Rough figures, taken from calculations and perturbed at random.

When cadmium sitting on aluminum or gallium sites where the Al$_{0.5}$Ga$_{0.5}$As layer meets the underlying GaAs(001) (1.56×10¹⁴ atoms/cm²) is treated with approximate r2SCAN, the partition energy in Al$_{0.5}$Ga$_{0.5}$As relative to GaAs is about 0.02 eV.
Checked the approximate HSE06 binding energy E$_b$ for Fermi level at the valence band maximum (energy cost of separating the pair) for Mo on W's site next to P on Se's site in 2H-WSe2 (P63/mmc) and got about 0.13 eV.
The approximate r2SCAN functional places the E$_f$^vac for migration of the $\mathrm{Cr_{Rh}}$–$\mathrm{V_{Rh}}$ pair in fcc Rh at 2.19 eV.
For reference, the approximate r2SCAN migration energy barrier along the [0 0 1] direction for H hopping between interstitial positions in rutile O$_2$Sn (1+ charge state) is 0.37 eV.
What does approximate r2SCAN (Ansatz, on VASP's structure) give for the Φ$_{Bn}$ shift of substitutional Ga on Si site 3 (1 Ti and 4 Si neighbors) in layer 2 of the a-Ti$_{0.50}$Si$_{0.50}$/Si interface (sample 7)? about 0.2 eV.
What does approximate r2SCAN+rVV10 with HSE06 band edges give for the p-type barrier height of Pm-3m YAg(110) on P21/c Ba2TiO4(010) (remark: this method failed a lab check: a barrier's change between two metals on one substrate)? about 3.8 eV.
With exchange and correlation described by approximate r2SCAN, the ΔE$_{seg}$ (In$_{0.5}$Ga$_{0.5}$As bulk → interface) for B in place of Al, Ga or In at the interface of In0.5Al0.5As on In0.5Ga0.5As(001) (0.72×10¹⁴ per cm²) is 0.0 eV.
The approximate r2SCAN functional places the partition energy in Al$_{0.25}$Ga$_{0.75}$As relative to GaAs for beryllium sitting on aluminum or gallium sites where the Al$_{0.25}$Ga$_{0.75}$As layer meets the underlying GaAs(001) (1.56×10¹⁴ atoms/cm²) at 0.0 eV.
The approximate HSE06 value of the ΔE$_{seg}$ (GaAs bulk → interface) for Te in place of As at the interface of In0.25Ga0.75As on GaAs(001) (1.56×10¹⁴ per cm²) is 0.0 eV.
In the case of Ir in the Al matrix (T = 850 K), the GB segregation free energy from approximate r2SCAN is -0.56 eV.
The entry for Al on Ga's site next to As on N's site in wurtzite GaN (P63mc) records the approximate HSE06 trap depth E$_c$ − E$_t$ (2+/1+) as about 3.1 eV.
System: migration of the $\mathrm{Se_{Ge}}$–$\mathrm{V_{Ge}}$ pair in diamond-cubic Ge (2- charge state); functional: approximate r2SCAN; highest solute-jump saddle-point energy E$_{sp}$: about 0.48 eV.
The approximate HSE06 number for the binding energy E$_b$ for $\mathrm{C_{O}}^{4+}$ + $\mathrm{V_{O}}^{2+}$ → ($\mathrm{C_{O}}$–$\mathrm{V_{O}}$)$^{6+}$ (energy cost of separating the pair) of a pair made of a C substitutional on O and an O monovacancy (CO–VO) in monoclinic O$_2$Zr (remark: C_O–v_O(+6) may not be converged; the host may rearrange around C_O(+4)) is about -0.15 eV.
Approximate HSE06 predicts the binding energy E$_b$ for neutral pair from neutral constituents (energy cost of separating the pair) for a pair made of a Mg substitutional on Cu and an O monovacancy (MgCu–VO) in cuprite (Cu$_2$O) (remark: Mg_Cu–v_O(0) has rearranged away from the named sites) to be about 0.59 eV.
As for a pair made of a Sr substitutional on Hf and a Ti substitutional on Hf (SrHf–TiHf) in ordered Hf$_{0.5}$Zr$_{0.5}$O$_2$ (Pc, monoclinic, modeled as an ordered alloy) (remark: the host may rearrange around Sr_Hf–Ti_Hf(0)), the binding energy E$_b$ for neutral pair from neutral constituents (energy cost of separating the pair) with approximate HSE06 comes out at 0.40 eV.
Approximate r2SCAN+rVV10 with HSE06 band edges puts the CBO (film relative to the substrate) for AlInAs$_2$ (001) [P$\bar{4}$m2] [zincblende (100)] deposited on Li$_3$PO$_4$ (101) [Pnma] at -2.5 eV.
For a pair made of a F substitutional on O and an O monovacancy (FO–VO) in monoclinic HfO$_2$ (P2$_1$/c, monoclinic), the approximate r2SCAN minimum energy found with respect to the nearest pair for charge +3 and defect–defect distance 3.95 Å is -0.18 eV.
Estimated trap level E$_t$ − E$_v$ (2+/1+) for a pair made of a F substitutional on O and a N substitutional on O (FO–NO) in hexagonal La$_2$O$_3$ (remark: F_O–N_O(+2) has rearranged away from the named sites; the host may rearrange around F_O–N_O(+2); F_O–N_O(+1) is lower with its parts further apart) (approximate HSE06): about 2.23 eV.
